According to an ML model of a learned potential, non-crystalline germanium-arsenic-tellurium-selenium (33 at.% Ge, 18 at.% As, 33 at.% Te and 16 at.% Se) has a density of 4.95 g/cm³.
According to an ML model of a learned potential, non-crystalline germanium-silicon-arsenic-tellurium (33 at.% Ge, 8 at.% Si, 13 at.% As and 46 at.% Te) has a density of 5.01 g/cm³.
According to an ML model of a learned potential, non-crystalline Si₂₂.₅Al₁₁.₆Ta₁.₁O₆₄.₉ has a density of 2.50 g/cm³.
According to an ML model of a learned potential, non-crystalline germanium-arsenic-antimony-tellurium-selenium (14 at.% Ge, 25 at.% As, 8 at.% Sb, 46 at.% Te and 7 at.% Se) has a density of 5.24 g/cm³.
According to an ML model of a learned potential, non-crystalline Si₁₅.₉Mg₁₃.₆Al₄.₂Ta₄.₂O₆₂.₁ has a density of 3.34 g/cm³.
At the ML model of a learned potential level, non-crystalline Al₂₂.₉Si₁₇.₃O₄₁.₂N₁₈.₅ shows a density of 2.82 g/cm³.
According to an ML model of a learned potential, non-crystalline Si₂₆.₄Al₅.₂Y₃.₁O₆₅.₃ has a density of 2.49 g/cm³.
At the ML model of a learned potential level, non-crystalline Si₂₅.₈Sr₁₀.₅Al₄O₄₃N₁₆.₇ shows a density of 3.18 g/cm³.
At the ML model of a learned potential level, non-crystalline Si₃₃.₆Al₂.₉O₄₆.₉N₁₆.₅ shows a density of 2.51 g/cm³.
At the ML model of a learned potential level, amorphous As12Ge14Si54Te20 shows a density of 4.15 g/cm³.
According to an ML model of a learned potential, non-crystalline germanium-arsenic-selenium (13 at.% Ge, 10 at.% As and 77 at.% Se) has a density of 4.04 g/cm³.
At the ML model of a learned potential level, amorphous Si84La12Y4 oxide shows a density of 2.78 g/cm³.
At the ML model of a learned potential level, non-crystalline Sr₂₆.₉Si₁₆.₅O₄₉.₈N₆.₈ shows a density of 3.91 g/cm³.
According to an ML model of a learned potential, non-crystalline Sr₃₁.₅Si₁₃.₂Ta₂.₃O₃₁.₈N₂₁.₂ has a density of 4.29 g/cm³.
According to an ML model of a learned potential, amorphous Sb82Sc18 oxynitride with 40% N has a density of 5.06 g/cm³.
At the ML model of a learned potential level, non-crystalline Si₂₆Sr₉.₈Ta₃.₅O₄₀.₆N₂₀ shows a density of 3.72 g/cm³.
At the ML model of a learned potential level, non-crystalline Mg₂₀.₃Si₁₂.₉La₈.₃O₅₈.₅ shows a density of 3.77 g/cm³.
At the ML model of a learned potential level, amorphous As77La23 oxide shows a density of 4.26 g/cm³.
At the ML model of a learned potential level, amorphous Mg44Al44Si12 oxide shows a density of 2.82 g/cm³.
According to an ML model of a learned potential, amorphous Sb20Ge4S76 has a density of 3.16 g/cm³.
At the ML model of a learned potential level, non-crystalline Si₂₀.₅Mg₁₁.₄Ti₇.₅O₄₇.₃N₁₃.₃ shows a density of 2.89 g/cm³.
According to an ML model of a learned potential, non-crystalline Si₁₄.₄Sc₁₀.₉Mg₉.₄Al₄.₃O₆₁ has a density of 2.93 g/cm³.
At the ML model of a learned potential level, non-crystalline Si₂₃.₆La₁₃.₄Sc₂.₄O₄₀.₇N₂₀ shows a density of 4.27 g/cm³.
At the ML model of a learned potential level, non-crystalline Si₁₈.₁Ta₁₂.₄Mg₁.₃O₆₈.₃ shows a density of 4.13 g/cm³.